A machine-learned model estimated all of the following values to approximate the stated functional; they are not calculations or measurements. Some random noise has been added.

What does surrogate HSE06 give for the E_b (neutral defects, isolated defects minus complex) of the sulfur–zinc complex (S_{i}–Zn_{i}) in zinc-blende Si0.5Ge0.5 (atomically ordered alloy)? about 1.2 eV.
The E_b (positive if bound) for neutral pair from neutral constituents obtained with surrogate HSE06 for Na on Ge's site next to O on Ge's site in diamond-cubic Ge (Fd-3m) is 2.8 eV.
With the surrogate HSE06 functional, the attachment energy (one extra neutral interstitial joining a neutral cluster, positive if bound) for diamond cubic silicon (Fd-3m) containing interstitial Zn attached to a monovacancy with three Zn substituted in its first shell works out to 2.82 eV.
We report the surrogate HSE06 trapping energy (energy released when the neutral cluster binds one more neutral interstitial) for the complex formed when an extra Cl atom between lattice sites joins a cluster of four Mg substituted next to a vacancy in germanium as about 5.6 eV.
In the case of Hf on Ge's site next to Zr on Ge's site in diamond-cubic Ge (Fd-3m), the E_b for neutral pair from neutral constituents (energy cost of separating the pair) from surrogate HSE06 is 1.7 eV.
In the surrogate HSE06 description of the lithium-sulfur pair (Li$_{i}$–S$_{i}$) in α-germanium, the E$_{bind}$ for neutral defects (> 0 is attractive) is about 1.2 eV.
If surrogate HSE06 is used for interstitial Ni next to interstitial Zr in diamond cubic Si (Fd-3m), the resulting binding energy of the complex (neutral defects, energy released on pairing) is about 1.2 eV.
According to surrogate HSE06, the interstitial binding energy (relative to the existing neutral cluster and a distant neutral interstitial, positive if bound) for the defect in diamond cubic Si (Fd-3m) made by adding the H_i defect to a vacancy with three Ge on neighbouring lattice sites equals 2.6 eV.
